The numbers that follow are not calculations or measurements: all are machine-learned estimates of what the specified method would give. Some random noise has been added.

The table lists the ML-r2SCAN+rVV10 relaxed work of separation (impurity left on the energetically preferred surface) for Au(111) bonded to SrMoO4(001) (scheelite structure) with C impurities at 1.4e15 cm⁻² in between (remark: this method failed a lab check: a work of adhesion's change between two substrates) as 0.3 J/m2.
Our ML-r2SCAN+rVV10 estimate of the relaxed work of adhesion for the Sn(100)/C-ended tungsten carbide-type WC(0001) interface after the addition of 4.0 S atoms per square nanometre (remark: this method has passed no lab check, and failed one on pairs that react) is about 1.5 J/m².
In ML-r2SCAN+rVV10, the work of separation associated with the Pb(001)/Fe2P-type Pd2Si(10-11) boundary decorated with N at an areal density of 11.7 nm^-2 (remark: this method has passed no lab check, and failed one on pairs that react) is 0.41 J/m².
For the relaxed film-substrate work of separation of ZrO2(210) (polar orthorhombic hafnia structure) coated with Mo(110), with 3.4 N atoms per square nanometre at the boundary (remark: not checked against measurements), ML-r2SCAN yields 1.1 J/m2.
For Au(111)/Ta3N5(011) (pseudobrookite structure) with 12.5 P atoms per square nanometre between film and substrate (remark: this method failed its lab check), ML-r2SCAN+rVV10 gives the relaxed separation work (lower of the values for leaving the impurity on the film or on the substrate) as 1.4 J/m².
For the Ba(110)/B-ended aluminium diboride-type VB2(0001) boundary decorated with B at 1.50 monolayer coverage (remark: not checked against measurements), the relaxed separation work (lower of the values for leaving the impurity on the film or on the substrate) expected from ML-r2SCAN is about 2.2 J/m².
The ML-r2SCAN prediction for the work of separation (relaxed separated slabs minus the joined interface, per unit area, with the impurity on its preferred side) of Cu(111) in contact with anti-anatase-type Mo2N(001) across an interface containing 3.7e14 atoms/cm² of B (remark: not checked against measurements) is about 2.4 J/m2.
Within the ML-r2SCAN approximation, the relaxed work of adhesion for the Ta(110)/rock salt-type MgO(110) interface after the addition of 9.2e14 N atoms per square centimetre (remark: not checked against measurements) takes the value 1.4 J/m².
